Neural-network predictions (not simulated directly).

## SrMnGeO5 [Pnnm], (101) surface, from the bulk band edges
ML-r2SCAN+U results
VBM depth below vacuum: 6.02 eV

## AlIrRhTa [I-4m2], (100) face
ML-RPBE results
DFT-RPBE adsorption energy E_ads of C: 1.98 eV

## zircon-type CaCrO4(100) covered by tetragonal SrS2(001), lattice match 2
ML-r2SCAN+rVV10 with HSE06 band edges results
valence band offset Ev(film) − Ev(substrate): 2.98 eV

## NiSbSe [P2_1/c]
ML-HSE06 results
predicted E_gap: 0.00 eV

## C5H12Br3Cu2N [P-1]
ML-r2SCAN+rVV10 results
hole effective mass: 12.0 mₑ

## Cd(0001) contact to ML PtS2
ML-r2SCAN+rVV10 results
ideal work of separation (unrelaxed): 0.58 J m-2

## amorphous Hf69Ti31 alloy
ML-r²SCAN results
remark: a learned potential made the glass
ΔEf: 0.12 eV per atom

## Cs3KLi2(PO4)2 [P21/m]
ML-r²SCAN results
hole effective mass: 11.2 mₑ